Machine-learning estimates, not calculations

Calculations on the first-neighbour pair formed by Pd on the C sublattice and the Li_i defect in 3C-SiC with ML-HSE06 yield an association energy for Pd_C(+1) + Li_i(+1) → Pd_C–Li_i(+2) of 0.05 eV.